Surrogate-model predictions

When F4̄3m GaN (110)/Cmc2₁ Si₂N₂O (010) is calculated with estimated r²SCAN+rVV10, the work of separation is 1.74 J m-2. We ran estimated r²SCAN+rVV10 on Fm3̄m Ir₂P (111)/Pm3̄m TbMg (100) and found that its work of separation is 3.93 J m-2. We ran estimated r²SCAN+rVV10 on P-3m1 MgAl2C2(0001) on P3221 CaIr2P2(0001) and found that its work of separation is 1.85 J m-2. When F4̄3m InP (110)/Pmmn CrSBr (001) is calculated with estimated r²SCAN+rVV10, the work of separation is 0.19 J m-2. When P2₁3 PtAl (100)/Imm2 SrSi₆N₈ (100) is calculated with estimated r²SCAN+rVV10 (remark: this method failed a lab check: work of separation), the work of separation is 2.59 J m-2. We ran estimated r²SCAN+rVV10 on Pnma Co₂Si (101)/I4/mmm RbAgO (110) (remark: this method failed a lab check: work of separation) and found that its work of separation is 0.95 J m-2. We ran estimated r²SCAN+rVV10 on Pnma TiB (001)/C2/m HgCdO₂ (010) (remark: this method failed a lab check: work of separation) and found that its work of separation is 4.44 J m-2. We ran estimated r²SCAN+rVV10 on I4/mcm Cr₅B₃ (001)/C2/c BiO₂ (100) (remark: this method failed a lab check: work of separation) and found that its work of separation is 5.29 J m-2. We ran estimated r²SCAN+rVV10 on P2₁/c Ca₃WO₆ (010)/Pm3̄m SrTiO₃ (110) and found that its work of separation is 2.61 J m-2. When Cmcm YSi (010)/Fd3̄m LiGa (110) is calculated with estimated r²SCAN+rVV10, the work of separation is 1.56 J m-2. We ran estimated r²SCAN+rVV10 on P-3m1 CaCd2As2(0001) on F-43m GaN(110) and found that its work of separation is 0.93 J m-2. We ran estimated r²SCAN+rVV10 on P-6m2 NbN(10-10) on Fdd2 Y3Ge5(001) and found that its work of separation is 1.45 J m-2.